Neural-network predictions

monoclinic BaAlOF3 [P21/c] was studied in ML-r2SCAN + SOC, where its spin splitting of the conduction band equals 0.0 meV.

triclinic Y(O2)F2 [P-1] was studied in ML-r2SCAN+rVV10, where its volumetric mass density equals 3.88 g/cm³.

tetragonal Y16Ga21P3Rh16 [I4/mmm] was studied in ML-DFT-r2SCAN, where its ρ0λ product equals 26.5 ×10⁻¹⁶ Ω m².

monoclinic Na3Ce2PuS6 [C2/m] was studied in ML-DFT-r2SCAN, where its splitting between the lowest CB and the next like-spin CB equals 0.02 eV.